Rough figures, taken from calculations and perturbed at random

According to approximate HSE06, an extra, interstitial hydrogen atom paired with a hydrogen atom at an interstitial site in tetragonal SrTiO3 in I4/mcm (remark: sensitive to the host's soft mode; the perfect host can distort, which the reference lacks) has a pair binding energy for a Fermi level at the conduction band's bottom of -0.2 eV.

At the approximate HSE06 level, the Zn_Si-V_Si complex in diamond cubic Si in Fd-3m shows a ε(-1/-2) above the valence band maximum of 0.55 eV.

According to approximate HSE06, a vacancy on the C sublattice as a nearest neighbour of As on the Si sublattice in 4H-SiC in P63mc has a charge-conserving binding energy for As_Si(+1) + v_C(+2) → As_Si–v_C(+3) of -0.19 eV.

According to approximate HSE06, the As_Ge-H_i pair in diamond-cubic Ge in Fd-3m has a pair binding energy for a Fermi level at the valence band's top of 0.06 eV.

According to approximate HSE06, C on O's site next to W on Hf's site in Hf0.5Zr0.5O2 in hafnia's polar orthorhombic form, with Hf and Zr in alternate (001) planes (remark: the host may rearrange around C_O–W_Hf(+6); C_O–W_Hf(+6) may not be converged; the host may rearrange around C_O(+4)) has a binding energy of the complex formed via C_O(+4) + W_Hf(+2) → C_O–W_Hf(+6) of 0.7 eV.

According to approximate HSE06, a nearest-neighbor pair of a missing oxygen atom and lanthanum on the aluminum site in α-Al2O3 has a stabilization energy of the pair in La_Al(0) + v_O(-1) → La_Al–v_O(-1) of 2.28 eV.

According to approximate HSE06, the first-neighbour pair formed by the Al_Hf substitutional defect and Si substituting for Hf in polar orthorhombic HfO2 in Pca21 has a fixed-charge binding energy for Al_Hf(-1) + Si_Hf(-2) → Al_Hf–Si_Hf(-3) of 0.6 eV.

According to approximate HSE06, As on N's site in hexagonal GaN has a E(+1/0) − E_VBM of 0.59 eV.

At the approximate r2SCAN level, Ar migration by the interstitial mechanism in In2O3 in Ia-3 (bixbyite, charge 0) shows an energy barrier for diffusion (excluding formation) (in all three dimensions) of 2.55 eV.

At the approximate HSE06 level, Fe on Ga's site next to Ge on Ga's site in beta-Ga2O3 in C2/m shows a binding energy (positive if they attract) (Fe_Ga(-1) + Ge_Ga(+1) → Fe_Ga–Ge_Ga(0)) of 0.78 eV.

According to approximate HSE06, the Mg_Si-H_i pair in alpha-quartz SiO2 in P3221 (remark: Mg_Si–H_i(-3) is lower with its parts further apart; the host may rearrange around Mg_Si–H_i(-3); Mg_Si–H_i(-3) may not be converged) has a thermodynamic -1/-3 level above the valence band of 7.17 eV.

At the approximate HSE06 level, the F_O-Mg_Zn pair in InGaZnO4 in P2/m (an ordered alloy) shows a fixed-charge binding energy for F_O(+1) + Mg_Zn(0) → F_O–Mg_Zn(+1) of -0.03 eV.

According to approximate HSE06, substitutional Si on the Al site directly beside B occupying one Al site in wurtzite AlN has a binding energy (positive if they attract) (Fermi level at the conduction band's bottom) of 0.94 eV.

According to approximate HSE06, the Mg_Ti-H_i complex in rutile TiO2 in P42/mnm (remark: sensitive to the host's soft mode) has a binding energy for all-neutral constituents of 2.69 eV.

At the approximate HSE06 level, a nearest-neighbor pair of a V_B vacancy and an O_N substitution in bulk hexagonal BN shows a ε(-1/-2) above the valence band maximum of 3.88 eV.

According to approximate HSE06, the first-neighbour pair formed by Si substituting for Zr and the O interstitial in monoclinic ZrO2 has a E(+1/0) − E_VBM of 0.75 eV.

According to approximate HSE06, the Ti_Hf-V_Si pair in hafnon (HfSiO4) (remark: the host may rearrange around Ti_Hf–v_Si(-5); Ti_Hf–v_Si(-5) may not be converged; Ti_Hf–v_Si can rearrange into a lower defect; v_Si(-4) may not be converged; v_Si can rearrange into a lower defect) has a stabilization energy of the pair in Ti_Hf(-1) + v_Si(-4) → Ti_Hf–v_Si(-5) of -0.8 eV.

At the approximate r2SCAN level, substitutional In on the Ca sublattice diffusing with a Ca vacancy in the -1 charge state in fluorite CaF2 shows a migration barrier (in all three dimensions) of 2.48 eV.

According to approximate r2SCAN, diffusing Mg interstitials with charge +2 in ZnS (zinc-blende) has a kinetic barrier to long-range diffusion (in all three dimensions) of 0.97 eV.

According to approximate HSE06, Be on interstitial sites in charge state +2 in MoS2 (bulk 2H) has a migration barrier (within the (0 0 1) plane) of 0.93 eV.

According to approximate HSE06, the Al_Sc-F_O pair in cubic Sc2O3 has a location of ε(0/-1) above the valence band edge of 5.55 eV.